Approximate values from a learned model (not first-principles results).

ML-DFT-r2SCAN gives monoclinic RbInGeO4 (001) (P21/c, no. 14) an IP of 4.9 eV.
ML-r2SCAN+rVV10 predicts that rhombohedral aluminum gallium arsenide AlGaAs2 (11-20) (R3m, no. 160) has an IP of 5.4 eV.
ML-DFT-r2SCAN predicts that trigonal BaGaIO6 (0001) (P312, no. 149) has an IP of 4.2 eV.
ML-DFT-r2SCAN predicts that the (311) surface of Th2HfO6 (Pbcn) has an IP of 6.2 eV.
ML-DFT-r2SCAN predicts that the (010) surface of K3SrBrO2 (Immm) has an IP of 2.7 eV.
ML-r2SCAN+rVV10 gives tetragonal Rb2Cs8Pb5Mg5S20 (120) (I-4, no. 82) an IP of 4.3 eV.
ML-r2SCAN+rVV10 gives the (101) surface of NbO(AsO4) (Pnma) an IP of 8.0 eV.
ML-DFT-r2SCAN gives tetragonal thorium oxide ThO2 (100) (P4, no. 75) an IP of 5.4 eV.
ML-DFT-r2SCAN gives monoclinic KCaBO3 (10-1) (C2/m, no. 12) an IP of 4.2 eV.
ML-DFT-PBEsol predicts that the (31-2) surface of Zn16Hf7TiO32 (C2/m) has an IP of 6.1 eV.
ML-r2SCAN+rVV10 gives monoclinic scandium aluminum nitride ScAl3N4 (11-1) (Cm, no. 8) an IP of 5.2 eV.
ML-DFT-r2SCAN predicts that the (001) surface of Y2O2Te (I4/mmm) has an IP of 6.2 eV.
ML-DFT-r2SCAN gives cubic neodymium tin oxide Nd2Sn2O7 (111) (Fd-3m, no. 227) (remark: 4f levels left out) an IP of 5.7 eV.
ML-r2SCAN+rVV10 gives hexagonal lanthanum zinc arsenide LaZn3As3 (10-10) (P63/m, no. 176) an IP of 4.6 eV.
ML-r2SCAN+rVV10 gives the (102) surface of Ba2Ge (Pnma) an IP of 2.1 eV.
ML-DFT-r2SCAN predicts that orthorhombic CdAsTe (100) (Pna21, no. 33) has an IP of 5.1 eV.
ML-DFT-r2SCAN gives monoclinic CsAuTeSe2 (201) (C2/m, no. 12) an IP of 4.4 eV.
ML-DFT-r2SCAN predicts that orthorhombic ZnSiN2 (110) (Pna21, no. 33) has an IP of 5.2 eV.
ML-DFT-r2SCAN gives monoclinic cesium niobium vanadium oxide CsNbV2O8 (001) (P21/m, no. 11) an IP of 6.1 eV.
ML-r2SCAN+rVV10 predicts that orthorhombic strontium magnesium telluride Sr3MgTe4 (131) (Cmmm, no. 65) has an IP of 4.7 eV.
ML-DFT-r2SCAN gives monoclinic In2Bi3As3O14 (110) (Cc, no. 9) an IP of 6.4 eV.
ML-r2SCAN+rVV10 gives hexagonal strontium magnesium copper arsenide Sr2Mg2CuAs3 (10-11) (P63/mmc, no. 194) an IP of 3.3 eV.
ML-DFT-r2SCAN gives monoclinic lithium mercury sulfide LiHgS (201) (C2/m, no. 12) an IP of 5.4 eV.
ML-DFT-r2SCAN gives monoclinic BaYAlTiO6 (110) (Cm, no. 8) an IP of 5.2 eV.
ML-DFT-r2SCAN predicts that orthorhombic Hf2ON2 (100) (Fddd, no. 70) has an IP of 4.9 eV.
ML-DFT-r2SCAN gives the (103) surface of Ba2Pb2ZnO7 (P-421m) an IP of 5.5 eV.
ML-r2SCAN+rVV10 predicts that rhombohedral CuZnTeBr (11-20) (R3m, no. 160) has an IP of 5.1 eV.
ML-DFT-r2SCAN gives triclinic Zr3Ge9Pt8O40 (001) (P-1, no. 2) an IP of 6.8 eV.
ML-DFT-r2SCAN gives monoclinic lithium ruthenium oxide LiRu3O8 (001) (P21/c, no. 14) an IP of 6.5 eV.
ML-DFT-r2SCAN predicts that orthorhombic bismuth niobium technetium oxide BiNbTcO6 (130) (Pna21, no. 33) has an IP of 5.1 eV.
ML-DFT-r2SCAN gives monoclinic CaScAl3In2S10 (102) (P21, no. 4) an IP of 6.1 eV.
ML-r2SCAN+rVV10 predicts that trigonal lithium tin sulfide Li2SnS2 (10-12) (P-3m1, no. 164) has an IP of 4.4 eV.